These calculated values have been blurred a little, so none is exact.

For B substituting for Si in atomic layer 1 of the interface between amorphous Ti$_{0.50}$Si$_{0.50}$ and Si (site 1, coordinated by 1 Ti and 4 Si, sample 23), the segregation energy from the bulk expected from approximate HSE06 + spin-orbit coupling is about -0.7 eV.
The table lists the approximate HSE06 (VASP, unrelaxed, k points: 2) segregation energy from the bulk for the As-doped a-Ti$_{0.50}$Si$_{0.50}$/Si contact (sample 11, dopant on Si site 1 in plane 5, with 4 Si neighbors) as -0.25 eV.
The approximate r²SCAN (VASP, relaxed, force limit: 0.01) segregation energy from the bulk for P for Si in plane 1 (site 3, with 2 Ti, 1 Ge and 2 Si as neighbours) at a contact of amorphous Ti0.62(Si,Ge)0.38 on Si0.5Ge0.5, sample 1 is -1.11 eV.
For a system consisting of the B-doped a-Ti$_{0.50}$Si$_{0.50}$/Si contact (sample 10, dopant on Si site 2 in plane 2, with 4 Si neighbors), the approximate HSE06 + spin-orbit coupling (Ansatz) segregation energy from the bulk is about -0.68 eV.
For the segregation energy from the bulk for As for Si in the film (site 1, with 1 Ti, 1 Ge and 3 Si as neighbours) at a contact of amorphous Ti0.50(Si,Ge)0.50 on Si0.5Ge0.5, sample 12, the approximate r²SCAN (VASP, relaxed) value is about -0.84 eV.
